Machine-learning estimates, not calculations

crystal & functional & remark & ideal work of separation [J/m²] \\
\hline
F-43m YNiBi(110) on Pa-3 ZnSe2(110) & surrogate r2SCAN+rVV10 & - & 2.2 \\
hexagonal WB₂(10-12)/trigonal Ag₂F(10-10) interface & surrogate r2SCAN+rVV10 & - & 2.2 \\
cubic LaPt₂(111)/cubic Pt(110) interface & surrogate r2SCAN+rVV10 & - & 4.6 \\
I4/mmm In(101) on I4/mcm TlInTe2(100) & surrogate r2SCAN+rVV10 & this method failed a lab check: work of separation & 0.4 \\
W(110) on WO3(001) (monoclinic tungsten trioxide structure) & surrogate r2SCAN+rVV10 & this method failed a lab check: a work of adhesion's change between two substrates & 1.6 \\
cubic Ta(110)/orthorhombic Mo₂C(101) interface & surrogate r2SCAN+rVV10 & - & 5 \\
B-ended YB₂(0001) (aluminium diboride structure) with a Ru(0001) overlayer & surrogate r2SCAN+rVV10 & this method has passed no lab check, and failed one on pairs that react & 6 \\
cubic Ag(111)/tetragonal Cu₂CdSiTe₄(110) interface & surrogate r2SCAN+rVV10 & this method failed a lab check: work of separation & 0.8 \\